Surrogate-model predictions for known or invented materials.

Task: estimate the ML-r²SCAN result for C12H14MgN4O10 (P-1) (remark: without LO-TO splitting).
Answer: highest Γ-point phonon frequency 3625 1/cm

Task: estimate the ML-r2SCAN+rVV10 result for amorphous Si72B17Mg11 oxide (remark: a learned potential made the glass).
Answer: ΔE$_{f}$ -2.89 eV per atom

Task: estimate the ML model of the study of a defect (r2SCAN, against HSE06's band edges, with one trapped carrier's self-interaction removed) result for an interstitial bromine atom in calcium titanium oxide (Ca$_{4}$Ti$_{3}$O$_{10}$) (Fmm2, No. 42) (remark: further charges may be stable).
Answer: E$_{form}$ (mid-gap Fermi level, growth conditions favoring the defect) 4.91 eV

Task: estimate the ML-r2SCAN+U result for nickel vanadium oxide (NiV$_{2}$O$_{6}$) (C2/c, No. 15).
Answer: electron band mass 5.0 m_e